Surrogate-model predictions

Q: What does ML-estimated r2SCAN give for Ta interstitial [+2] in CaF2 [Fm-3m] (fluorite-type)?
A: The diffusion barrier is 2.38 eV.

Q: What does ML-predicted HSE06 give for an extra, interstitial Na atom beside an extra, interstitial F atom in silicon?
A: The binding energy (positive if they attract) (Fermi level at the conduction band's bottom) is 0.82 eV.